# Properties predicted by machine learning for known or invented materials (not first-principles results)

We ran ML-r2SCAN+rVV10 with HSE06 band edges on CdF2(111)/Bi2Se3(0001) and found that its valence offset (film less substrate) is -3.4 eV.